Surrogate-model predictions

Calculations on orthorhombic LaYO3(100) on a cubic KNiF3(100) substrate with ML-r2SCAN+rVV10 yield a separation work of 1.19 J/m^2.
With ML-r2SCAN+rVV10, we obtain for cubic TiN(100) on a wurtz-stannite AgCd2GaS4(100) substrate (remark: this method failed a lab check: work of separation) a separation work of 0.88 J/m^2.
Calculations on orthorhombic SrSn(001) on an orthorhombic Ba2ZnAs2(010) substrate with ML-r2SCAN+rVV10 (remark: this method failed a lab check: work of separation) yield a separation work of 0.65 J/m^2.
Calculations on cubic InP(111)B on a cubic GaSb(111)B substrate with ML-r2SCAN+rVV10 yield a separation work of 1.52 J/m^2.
Calculations on hexagonal TiSe(10-10) on an orthorhombic Na2S5(001) substrate with ML-r2SCAN+rVV10 (remark: this method failed a lab check: work of separation) yield a separation work of 1.27 J/m^2.
Calculations on orthorhombic YGe(010) on a cubic Mo3Si(110) substrate with ML-r2SCAN+rVV10 yield a separation work of 3.31 J/m^2.
With ML-r2SCAN+rVV10, we obtain for A15 Nb3Au(100) on a cubic ScAs(100) substrate a separation work of 2.2 J/m^2.
With ML-r2SCAN+rVV10, we obtain for Pm-3n Mo3Si(100) on Pm-3m Pd3Sn(100) a separation work of 4.33 J/m^2.
Calculations on tetragonal CuAu(001) on an orthorhombic LaAsTe(001) substrate with ML-r2SCAN+rVV10 (remark: this method failed a lab check: work of separation) yield a separation work of 1.95 J/m^2.
With ML-r2SCAN+rVV10, we obtain for spinel ZnAl2S4(111) on a cubic SrF2(111) substrate a separation work of 0.86 J/m^2.
Calculations on WC-type ZrTe(11-20) on a hexagonal Hf(10-11) substrate with ML-r2SCAN+rVV10 yield a separation work of 2.53 J/m^2.
With ML-r2SCAN+rVV10, we obtain for perovskite Ti3AlC(100) on a pyrite-type PtAs2(100) substrate (remark: this method failed a lab check: work of separation) a separation work of 2.74 J/m^2.
With ML-r2SCAN+rVV10, we obtain for Fm-3m ZrC(100) on Fm-3m SrTe(100) (remark: this method failed a lab check: work of separation) a separation work of 0.57 J/m^2.
With ML-r2SCAN+rVV10, we obtain for cubic ScPd3(111) on a hexagonal ZnO(0001)B substrate (remark: this method failed a lab check: work of separation) a separation work of 2.41 J/m^2.
Calculations on trigonal Ti6O(10-10) on a marcasite-type CuSe2(010) substrate with ML-r2SCAN+rVV10 yield a separation work of 4.95 J/m^2.
With ML-r2SCAN+rVV10, we obtain for Fm-3m Pd(111) on P63/mmc ZrNi3(0001) a separation work of 4.66 J/m^2.
Calculations on the interface between Rh(111) and Pd2Si(0001) with ML-r2SCAN+rVV10 (remark: this method has passed no lab check, and failed one on pairs that react) yield an ideal work of separation (W_sep) of 3.58 J/m^2.
With ML-r2SCAN+rVV10, we obtain for tetragonal W2B(211) on a hexagonal NbN(10-10) substrate a separation work of 3.33 J/m^2.
With ML-r2SCAN+rVV10, we obtain for F-43m AlP(100) on Fd-3m Ge(110) a separation work of 1.84 J/m^2.
Calculations on Pnma Co2Si(100) on P63/mmc Ru(0001) with ML-r2SCAN+rVV10 yield a separation work of 4.69 J/m^2.
Calculations on hexagonal NdGa2(10-11) on a bcc W(100) substrate with ML-r2SCAN+rVV10 yield a separation work of 3.88 J/m^2.
With ML-r2SCAN+rVV10, we obtain for P63/mmc Zr2InN(0001) on P-6m2 TaN(10-10) a separation work of 4.22 J/m^2.
With ML-r2SCAN+rVV10, we obtain for hexagonal perovskite Ba5Nb4O15(0001) on a cubic Ba2MgWO6(111) substrate a separation work of 1.88 J/m^2.
With ML-r2SCAN+rVV10, we obtain for Pu2C3-type Y2C3(110) on a rhombohedral Bi2Se3(0001) substrate (remark: this method failed a lab check: work of separation) a separation work of 2.08 J/m^2.